Estimates, from a fitted model

compound | ML-estimated point of fusion [K]
Tl₂Sn(SbS₃)₂ = 799
MgRu = 1528
RbBaF₃ = 1299
Rb₃GeF₇ = 931
Cu₂MnAsSe₄ = 899
Mg₀.₆Cu₀.₄O = 1751
AlO = 1923
ClMn = 928
CaSiNi = 1395
SiPt₂O₆ = 1526
IBr₃ = 340
Pnma TaPtO = 1986
BaFCl₀.₅₉Br₀.₄₁ = 1252
FeO₆Sb₂ = 1586
BaGeSe₂ = 1255
Ge₃Ni₈ = 1339